Machine-learning estimates, not calculations

With ML-estimated r2SCAN+rVV10, we obtain for a Sc(0001) coating on N-terminated TaN(0001) (tungsten carbide structure) (remark: this method has passed no lab check, and failed one on pairs that react) a work of separation (WoS) of 7.3 J/m^2.
With ML-estimated r2SCAN+rVV10, we obtain for I4/m Nb5Te4(100) on I-42d ZnGeP2(100) (remark: this method failed a lab check: work of separation) a work of interfacial separation of 0.8 J/m^2.
Calculations on SrTl(111) on Pa(110) with ML-estimated r2SCAN+rVV10 yield a work of interfacial separation of 1.9 J/m^2.
With ML-estimated r2SCAN+rVV10, we obtain for TmIn3(100) on PrBr3(11-20) (remark: this method failed a lab check: work of separation) a work of interfacial separation of 0.6 J/m^2.
With ML-estimated r2SCAN+rVV10, we obtain for P6/mmm ZrB2(10-11) on P-4m2 Si3Ge(112) [diamond structure (110)] (remark: this method failed a lab check: work of separation) a work of interfacial separation of 2.6 J/m^2.
Calculations on YRh2(110) on Sr3SiO(100) with ML-estimated r2SCAN+rVV10 (remark: this method failed a lab check: work of separation) yield a work of interfacial separation of 2.2 J/m^2.
With ML-estimated r2SCAN+rVV10, we obtain for Pt(110) on PbI2(0001) (remark: this method failed a lab check: work of separation) a work of interfacial separation of 0.8 J/m^2.
With ML-estimated r2SCAN+rVV10, we obtain for P42/mnm RuO2(101) on P63/mcm Nb5N6(0001) a work of interfacial separation of 3.2 J/m^2.
Calculations on AgCl(110) on Ge(111) with ML-estimated r2SCAN+rVV10 yield a work of interfacial separation of 1.1 J/m^2.
With ML-estimated r2SCAN+rVV10, we obtain for AlB2(10-11) on Sc2C(0001) a work of interfacial separation of 3.2 J/m^2.
With ML-estimated r2SCAN+rVV10, we obtain for Nb(110) on CeO2(111) (fluorite structure) (remark: this method failed a lab check: a work of adhesion's change between two substrates) a work of separation (WoS) of 3 J/m^2.
Calculations on a Cr(110) coating on PdSi(011) (MnP type) with ML-estimated r2SCAN+rVV10 (remark: this method has passed no lab check, and failed one on pairs that react) yield a work of separation (WoS) of 3.3 J/m^2.